La–Si–O–N glass (28.9 at.% La, 10.2 at.% Si, 55.5 at.% O and 5.5 at.% N) by ML-HSE06 hybrid DFT (remark: a learned potential made the glass) → predicted electronic band gap taking tail states into account 4.42 eV
amorphous Sb74Mg20La6 oxynitride with 26% N by ML-r2SCAN meta-GGA (remark: a learned potential made the glass) → predicted electronic band gap taking tail states into account 2.15 eV
Ti–Si–Al–O glass (14 at.% Ti, 11.2 at.% Si, 9.8 at.% Al and 65 at.% O) by ML-r2SCAN meta-GGA (remark: a learned potential made the glass) → predicted electronic band gap taking tail states into account 3.00 eV
Y–Si–O–N glass (26.5 at.% Y, 14.9 at.% Si, 36.3 at.% O and 22.2 at.% N) by ML-r2SCAN meta-GGA (remark: a learned potential made the glass) → predicted electronic band gap taking tail states into account 3.17 eV
amorphous Al63Si23Sr14 oxynitride with 6% N by ML-HSE06 hybrid DFT (remark: a learned potential made the glass) → predicted electronic band gap taking tail states into account 4.69 eV
amorphous Si77La23 oxide by ML-r2SCAN meta-GGA (remark: a learned potential made the glass) → predicted electronic band gap taking tail states into account 4.52 eV
amorphous Ge36Sb54Te10 by ML-r2SCAN+D3 (remark: a learned potential made the glass) → predicted energy gap excluding band tails 1.00 eV
Ti₂₂Si₁₁.₃O₆₆.₇ glass by ML-HSE06 hybrid DFT (remark: a learned potential made the glass) → predicted electronic band gap taking tail states into account 4.17 eV
Sc–Y–Si–Al–O–N glass (15.2 at.% Sc, 14.4 at.% Y, 7.8 at.% Si, 3.7 at.% Al, 45.3 at.% O and 13.5 at.% N) by ML-HSE06 hybrid DFT (remark: a learned potential made the glass) → predicted electronic band gap taking tail states into account 4.10 eV
amorphous Si80Mg13Sc7 oxynitride with 10% N by ML-r2SCAN meta-GGA (remark: a learned potential made the glass) → predicted electronic band gap taking tail states into account 3.75 eV
amorphous Si59Mg33Y8 oxynitride with 20% N by ML-HSE06 hybrid DFT (remark: a learned potential made the glass) → predicted electronic band gap taking tail states into account 4.57 eV
amorphous Si66La31Ti3 oxide by ML-HSE06 hybrid DFT (remark: a learned potential made the glass) → predicted electronic band gap taking tail states into account 5.44 eV
Si–Mg–La–O glass (21.8 at.% Si, 9.4 at.% Mg, 6.4 at.% La and 62.5 at.% O) by ML-HSE06 hybrid DFT (remark: a learned potential made the glass) → predicted electronic band gap taking tail states into account 5.66 eV
GeAs glass (atomic ratio Ge:As = 15:85) by ML-HSE06 hybrid DFT (remark: a learned potential made the glass) → predicted energy gap excluding band tails 1.71 eV
Si–Sc–O–N glass (33.3 at.% Si, 2.1 at.% Sc, 54.3 at.% O and 10.3 at.% N) by ML-r2SCAN meta-GGA (remark: a learned potential made the glass) → predicted electronic band gap taking tail states into account 3.65 eV
amorphous Si63La27Y10 oxynitride with 36% N by ML-HSE06 hybrid DFT (remark: a learned potential made the glass) → predicted electronic band gap taking tail states into account 4.33 eV
amorphous Ga18Si10S25Se47 by ML-HSE06 hybrid DFT (remark: a learned potential made the glass) → predicted energy gap excluding band tails 2.40 eV
GeAsS glass (atomic ratio Ge:As:S = 35:35:30) by ML-HSE06 hybrid DFT (remark: a learned potential made the glass) → predicted energy gap excluding band tails 1.78 eV
Ga–Si–Y–O glass (18.1 at.% Ga, 15.2 at.% Si, 3.7 at.% Y and 63 at.% O) by ML-HSE06 hybrid DFT (remark: a learned potential made the glass) → predicted electronic band gap taking tail states into account 4.96 eV
amorphous Mg45S39Al16 oxide by ML-HSE06 hybrid DFT (remark: a learned potential made the glass) → predicted electronic band gap taking tail states into account 5.52 eV
GaSiSeS glass (atomic ratio Ga:Si:Se:S = 10:14:37:39) by ML-r2SCAN+D3 (remark: a learned potential made the glass) → predicted energy gap excluding band tails 1.85 eV
Sc–Ti–Y–O glass (18.4 at.% Sc, 16.2 at.% Ti, 2.2 at.% Y and 63.2 at.% O) by ML-HSE06 hybrid DFT (remark: a learned potential made the glass) → predicted electronic band gap taking tail states into account 4.30 eV
GeSiSbTe glass (atomic ratio Ge:Si:Sb:Te = 9:11:28:52) by ML-r2SCAN+D3 (remark: a learned potential made the glass) → predicted energy gap excluding band tails 1.07 eV
Si–Mg–O–N glass (23.9 at.% Si, 17.3 at.% Mg, 46.5 at.% O and 12.4 at.% N) by ML-HSE06 hybrid DFT (remark: a learned potential made the glass) → predicted electronic band gap taking tail states into account 4.41 eV
SiSbTeS glass (atomic ratio Si:Sb:Te:S = 20:18:55:7) by ML-HSE06 hybrid DFT (remark: a learned potential made the glass) → predicted energy gap excluding band tails 1.68 eV
amorphous Ge36Sb12Te28Se24 by ML-r2SCAN+D3 (remark: a learned potential made the glass) → predicted energy gap excluding band tails 1.13 eV
amorphous Ga85Mg15 oxynitride with 9% N by ML-r2SCAN meta-GGA (remark: a learned potential made the glass) → predicted electronic band gap taking tail states into account 2.78 eV
amorphous Ge27S62Te11 by ML-r2SCAN+D3 (remark: a learned potential made the glass) → predicted energy gap excluding band tails 2.00 eV
Ta–Ti–Si–O glass (12.8 at.% Ta, 12.5 at.% Ti, 5.9 at.% Si and 68.8 at.% O) by ML-HSE06 hybrid DFT (remark: a learned potential made the glass) → predicted electronic band gap taking tail states into account 4.31 eV
Y–Al–Si–O glass (18.3 at.% Y, 14.8 at.% Al, 5.8 at.% Si and 61.2 at.% O) by ML-r2SCAN meta-GGA (remark: a learned potential made the glass) → predicted electronic band gap taking tail states into account 4.37 eV
Y–Si–Ti–O glass (15.1 at.% Y, 10.4 at.% Si, 10.4 at.% Ti and 64.2 at.% O) by ML-HSE06 hybrid DFT (remark: a learned potential made the glass) → predicted electronic band gap taking tail states into account 4.61 eV
amorphous Si56La44 oxynitride with 29% N by ML-r2SCAN meta-GGA (remark: a learned potential made the glass) → predicted electronic band gap taking tail states into account 3.30 eV